Estimated by a model fitted to DFT

MgCu2-type HfMo$_2$(100)/cubic sodium fluoride (100) interface / ML-predicted r²SCAN+rVV10 (remark: this method failed a lab check: work of separation) / work of separation (WoS): 0.86 J/m^2
Cmcm V2B3(010) on P4/nmm TaMoN(001) / ML-predicted r²SCAN+rVV10 / work of separation (WoS): 5 J/m^2
interface between barium(110) and tantalum disilicide (0001) / ML-predicted r²SCAN+rVV10 (remark: this method has passed no lab check, and failed one on pairs that react) / interfacial cleavage energy: 1.99 J/m^2
body-centered cubic niobium(110)/CsCl-type TbMg(111) interface / ML-predicted r²SCAN+rVV10 / work of separation (WoS): 2.57 J/m^2
cubic titanium nitride (100)/orthorhombic OsAs$_2$(101) interface / ML-predicted r²SCAN+rVV10 (remark: this method failed a lab check: work of separation) / work of separation (WoS): 1.64 J/m^2
P63/mmc C(0001) on P-4m2 AlInAs2(112) [zincblende (110)] / ML-predicted r²SCAN+rVV10 (remark: this method failed a lab check: work of separation) / work of separation (WoS): 0.26 J/m^2
interface between hafnium(0001) and zinc fluoride (100) / ML-predicted r²SCAN+rVV10 (remark: this method has passed no lab check, and failed one on pairs that react) / interfacial cleavage energy: 2.91 J/m^2
Pm-3m Sc3InN(110) on Im-3m Fe(100) / ML-predicted r²SCAN+rVV10 / work of separation (WoS): 2.77 J/m^2
Pm-3m ScRh3(100) on Fm-3m K2Te(110) / ML-predicted r²SCAN+rVV10 (remark: this method failed a lab check: work of separation) / work of separation (WoS): 1.3 J/m^2
F-43m ZnS(110) on Pnma SrCaSn(100) / ML-predicted r²SCAN+rVV10 / work of separation (WoS): 0.89 J/m^2
tetragonal Ba$_2$Nb$_5$O$_9$(001)/tetragonal PZT 50/50 (110) [perovskite (100)] interface / ML-predicted r²SCAN+rVV10 (remark: this method failed a lab check: work of separation) / work of separation (WoS): 2.84 J/m^2
trigonal titanium ditelluride (0001)/anti-ThCr2Si2-type Gd$_2$BiO$_2$(001) interface / ML-predicted r²SCAN+rVV10 / work of separation (WoS): 1.83 J/m^2
tetragonal titanium trialuminide (001)/tetragonal AlInP$_2$(001) [zincblende (100)] interface / ML-predicted r²SCAN+rVV10 (remark: this method failed a lab check: work of separation) / work of separation (WoS): 2.22 J/m^2
ε-Ni$_3$N(0001)/cubic aluminum phosphide (111)B interface / ML-predicted r²SCAN+rVV10 (remark: this method failed a lab check: work of separation) / work of separation (WoS): 3.32 J/m^2
P63/mmc Hf(10-10) on P63/mmc Zr2InN(0001) / ML-predicted r²SCAN+rVV10 / work of separation (WoS): 3.6 J/m^2
I4/m Hf5Te4(100) on I-42d ZnGeP2(110) / ML-predicted r²SCAN+rVV10 (remark: this method failed a lab check: work of separation) / work of separation (WoS): 1.25 J/m^2
P6/mmm ZrB2(10-11) on P63mc BeO(11-20) / ML-predicted r²SCAN+rVV10 (remark: this method failed a lab check: work of separation) / work of separation (WoS): 0.69 J/m^2
Fm-3m PbS(110) on Fm-3m PbSe(110) / ML-predicted r²SCAN+rVV10 / work of separation (WoS): 1 J/m^2
cubic vanadium dihydride (110)/rhombohedral RbTmS$_2$(10$\bar{1}$4) interface / ML-predicted r²SCAN+rVV10 (remark: this method failed a lab check: work of separation) / work of separation (WoS): 1.28 J/m^2
orthorhombic silver sulfate (011)/orthorhombic calcium zirconate (010) interface / ML-predicted r²SCAN+rVV10 / work of separation (WoS): 1.19 J/m^2
body-centered cubic tantalum(110)/cubic titanium carbide (100) interface / ML-predicted r²SCAN+rVV10 / work of separation (WoS): 4.26 J/m^2
tetragonal zinc thiogallate (100)/t-ZrO$_2$(001) interface / ML-predicted r²SCAN+rVV10 / work of separation (WoS): 0.66 J/m^2
B1 thorium monoselenide (100)/B2 PrHg(100) interface / ML-predicted r²SCAN+rVV10 / work of separation (WoS): 1.38 J/m^2
P63/mmc Tm(10-11) on I4/mmm Gd2BiO2(101) / ML-predicted r²SCAN+rVV10 / work of separation (WoS): 2.48 J/m^2